Estimates for ideal, clean interfaces

{"compound": "P4/nmm HfSiS(001) on P42/mnm NiF2(100)", "method": "estimated r²SCAN+rVV10", "remark": "this method failed a lab check: work of separation", "separation work [J m⁻²]": 0.43}